RuTeSe (P21/c) by ML-DFT-r2SCAN => electronic part of the relative permittivity (εel) 17
Sr6Sm2Al4O15 (C2) by ML-DFT-r2SCAN => electronic part of the relative permittivity (εel) 3.4
Ra3IrO6 (C2/m) by ML-DFT-HSE06 => electronic part of the relative permittivity (εel) 4.8
RbO3 (I4/mcm) by ML-DFT-HSE06 => electronic part of the relative permittivity (εel) 2.2
BaSrGeS4 (P21/m) by ML-DFT-HSE06 => electronic part of the relative permittivity (εel) 4.5
Ti7Ni16TeO40 (P21) by ML-r2SCAN+U and HSE06 => electronic part of the relative permittivity (εel) 6.1
Ga6Fe2HgS12 (Cm) by ML-DFT-HSE06 => electronic part of the relative permittivity (εel) 5.4
Ca4V4I15F5 (R-3c) by ML-r2SCAN+U and HSE06 => electronic part of the relative permittivity (εel) 4.0
MoO3 (Cc) by ML-DFT-r2SCAN => electronic part of the relative permittivity (εel) 5.0
CsBePO4 (P21/c) by ML-DFT-HSE06 => electronic part of the relative permittivity (εel) 2.5
K2HgGeS4 (I-42m) by ML-DFT-HSE06 => electronic part of the relative permittivity (εel) 4.6
Cd2AlCr3S8 (R-3m) by ML-DFT-HSE06 => electronic part of the relative permittivity (εel) 6.9
MgScInSe4 (Imma) by ML-DFT-HSE06 => electronic part of the relative permittivity (εel) 6.6
Mg2BeZn2Se5 (R-3m) by ML-DFT-HSE06 => electronic part of the relative permittivity (εel) 5.9
Cs9CaDy2Y3Te13 (Aea2) by ML-r2SCAN and r2SCAN+rVV10 => electronic part of the relative permittivity (εel) 4.9
SmBi2TiNbO9 (P21) by ML-HSEsol => electronic part of the relative permittivity (εel) 5.2
CaPbO3 (Pmma) by ML-HSE06, on the structure from r2SCAN => ε∞ (HSE06) 4.7
Sm2OSe2 (P21/c) by ML-DFT-r2SCAN => electronic part of the relative permittivity (εel) 6.6
Na2SrS2 (P-3m1) by ML-DFT-r2SCAN => electronic part of the relative permittivity at the r²SCAN level 3.7
BaMgAsF (R-3m) by ML-DFT-r2SCAN => electronic part of the relative permittivity at the r²SCAN level 5.4
ordered Hf0.875Zr0.125O2 (P-1) by ML-r2SCAN and HSE06 => electronic part of the relative permittivity (εel) 4.3
BaZnIn2As2O8 (P21/m) by ML-DFT-r2SCAN => electronic part of the relative permittivity (εel) 3.8
Bi2CdO4 (Fd-3m) by ML-DFT-r2SCAN => electronic part of the relative permittivity at the r²SCAN level 5.5
MgB4Te7 (C2) by ML-HSEsol => electronic part of the relative permittivity (εel) 9
Mg2Ti3Se8 (P213) by ML-DFT-HSE06 => electronic part of the relative permittivity (εel) 10
Na3BeAlSi2O8 (P21212) by ML-DFT-HSE06 => electronic part of the relative permittivity (εel) 2.3
HgGa2Se3 (Pmma) by ML-r2SCAN and r2SCAN+rVV10 => electronic part of the relative permittivity (εel) 7.7
Cs3AcLa2PaS8 (P21/m) by ML-r2SCAN and r2SCAN+rVV10 => electronic part of the relative permittivity (εel) 4.5
Ca2NdRuO6 (Pc) by ML-DFT-HSE06 => electronic part of the relative permittivity (εel) 4.6
Ho2Mg4O9 (P-3c1) by ML-DFT-r2SCAN => electronic part of the relative permittivity at the r²SCAN level 3.6
Na2Si2Se5 (Cmcm) by ML-DFT-r2SCAN => electronic part of the relative permittivity (εel) 4.5
Al2Ge2O5(OH)4 (P-1) by ML-DFT-r2SCAN => electronic part of the relative permittivity (εel) 2.8